Rough figures, taken from calculations and perturbed at random.

In the approximate DFT (r2SCAN) description of interstitial indium diffusion in θ-Al$_2$O$_3$ (q = +3) (remark: The r2SCAN search in the smaller supercell gave a path whose top lies 0.5 eV above this path's highest saddle in that same cell; In r2SCAN a form with the displaced host atom further from the guest, or the host further rearranged, lies up to 0.5 eV below the lowest compact form; The r2SCAN search in 100 sites also met a path whose top is at only about 0.8 eV), the upper-bound migration barrier for 2D percolation within the (2 0 $\bar{1}$) plane is about 2.08 eV.
As for Ca on Ga's site next to Ca on Ga's site in wurtzite GaN (P63mc), the binding energy of the complex for (Ca$_{Ga}$–Ca$_{Ga}$)′ formed from Ca$_{Ga}$′ + Ca$_{Ga}^{×}$ (positive if bound) with approximate DFT (r2SCAN) comes out at about -0.23 eV.
The trap level E$_t$ − E$_v$ (−/2−) obtained with approximate PBE0 for a lanthanum atom occupying a hafnium lattice site next to an yttrium atom occupying a hafnium lattice site in HfSiO$_4$ (I4$_1$/amd) is about 0.80 eV.
For the segregation energy from bulk In$_{0.5}$Ga$_{0.5}$P of N replacing As or P at the interface of In$_{0.5}$Ga$_{0.5}$P grown on GaAs(001) (0.78×10¹⁴/cm²), approximate DFT (r2SCAN) yields 0.03 eV.
Modelling the CaTe(100) [Fm$\bar{3}$m]/HfS$_2$(0001) [P$\bar{3}$m1] heterointerface with approximate r2SCAN+rVV10 with HSE06 band edges, one finds that the electron barrier from HfS$_2$ into CaTe is about 2.18 eV.
At the approximate r2SCAN+rVV10 level, the interface separation energy for a MoSi$_2$(101) [I4/mmm]/Ba$_2$ZnO$_3$(001) [C2/c] junction (remark: this method failed a lab check: work of separation) is about 1.62 J/m².
For the ΔSBH for electrons for substitutional P on Si site 1 (1 Ge and 3 Si neighbors) in layer 4 of the a-Ti$_{0.50}$(Si,Ge)0.50/Si$_{0.5}$Ge$_{0.5}$ interface (sample 2), the approximate r2SCAN (Ansatz, unrelaxed) value is about -0.5 eV.
Note that the approximate hybrid DFT (HSE06) trap level E$_t$ − E$_v$ (0/−) for a vacancy of N next to interstitial H in wurtzite AlN (P63mc) is about 4.82 eV.
The approximate DFT (r2SCAN) number for the maximum E$_{saddle}$ among steps that move the dopant of diffusion of the Ga$_{Be}$-V$_{Be}$ complex in wurtzite BeO (q = -1) is 0.8 eV.
Q: What is the approximate DFT (r2SCAN) upper bound on the 3D migration barrier for interstitial oxygen diffusion in β-Si$_3$N$_4$ (q = -2)? A: 3.00 eV.
Applied to a boron atom occupying a magnesium lattice site next to an oxygen vacancy in rock-salt MgO (remark: B_Mg–v_O can rearrange into a lower defect), approximate hybrid DFT (HSE06) gives the binding energy of the complex for (B$_{Mg}$–V$_{O}$)$^{×}$ formed from B$_{Mg}^{×}$ + V$_{O}^{×}$ (positive if bound) as 0.55 eV.
Approximate r2SCAN+rVV10 ideal work of separation (unrelaxed) for the Zn(0001)/monolayer MoSSe (S side down) junction: 0.2 J/m².
